Learned estimates of DFT results (not calculations):

[ML-r²SCAN] Hf₅Zr₅Al₄Ir₄ in Fmmm: ε2^inter(0.5 eV) = 71
[ML-r²SCAN] HfIr₄Au₂Al in P4/mmm: ε2^inter(0.5 eV) = 43
[ML-r²SCAN+rVV10] BaPd2Bi2 in P63/mmc: ε2^inter(0.5 eV) = 50
[ML-r²SCAN] Cu8AgGe2 in Immm: ε2^inter(0.5 eV) = 102